ML-r2SCAN+rVV10 predicts that ScHf3As2 (I4mm) has a shear modulus of elasticity of 72 GPa. ML-r2SCAN+rVV10 with HSE06 band edges gives tantalum ditelluride (20-1) on a BaCu2O2(001) substrate (remark: this method failed a lab check) an n-type SBH of 1.7 eV.